ML-r2SCAN gives the (10-11) surface of MgCLi2 (P63/mmc) (from the bulk band edges) a VBM depth below vacuum of 2.6 eV.

ML-r2SCAN+U+rVV10 gives nickel metavanadate(010) (P-1) a VBM depth below vacuum of 8.0 eV.

ML-r2SCAN gives Ti8Zn2C3N3 (P-3m1) a shear modulus μ of 127 GPa.

ML-r2SCAN+rVV10 with HSE06 band edges gives Pnma IrGe(011) on Pbcn CaNb2O6(110) (remark: this method failed a lab check) a Schottky barrier to the conduction band of 1.3 eV.

ML-r2SCAN predicts that SiLaOxNy glass (Si:La = 53:47, O:N = 82:18) (remark: a learned potential made the glass) has an energy of formation of -3.0 eV atom⁻¹.

ML-r2SCAN predicts that RbSbB2O6(110) (Pmn2_1) has a surface energy γ of 0.7 J/m^2.

ML-r2SCAN+rVV10 with HSE06 band edges gives cubic In2O3(100) with an orthorhombic Zn2PN3(100) overlayer a valence band discontinuity ΔE_v (positive if higher in Zn2PN3) of 1.4 eV.

ML-HSE06 gives Ag6Zn3As4S12 (P-421c) a high-frequency dielectric constant ε_∞ of 6.4.

ML-r2SCAN gives amorphous Si37Al33Ba30 oxynitride with 27% N (remark: a learned potential made the glass) a dielectric constant κ (static) of 10.

ML-r2SCAN+rVV10 gives Sc0.59Ge0.29Ga0.12O1.645 glass (remark: a learned potential made the glass) a density ρ of 4.2 g/cm^3.

an ML model of a dielectric-dependent hybrid + spin-orbit coupling predicts that CaHfO3/CaSnO3 on PrScO3(001) (remark: this method failed a lab check) has a conduction band discontinuity ΔE_c (positive if higher in CaSnO3) of -2.3 eV.

ML-r2SCAN gives a ZrCr2/AlN(000-1) Schottky contact an interface energy of 1.7 J/m^2.

ML-HSE06 predicts that Mn4As2PdPt2O18 (P-31m) has an estimated band-gap energy of 0.1 eV.

ML-r2SCAN+rVV10 predicts that amorphous Si22.2Ba15.6Mg1.2O61.1 (remark: a learned potential made the glass) has a Young's modulus of elasticity of 54 GPa.

ML-r2SCAN+rVV10 with HSE06 band edges predicts that the Al(100)/single-layer BiOBr junction (remark: this method failed a lab check) has a Schottky barrier to the conduction band of -0.3 eV.

ML-DD-RSH-CAM gives antisite Te on the Mg sublattice (Te_Mg) in ordered Cd0.8Mg0.2Te (R3m) (remark: further charges may be stable) a (+/0) defect level above the top of the valence band of 0.6 eV.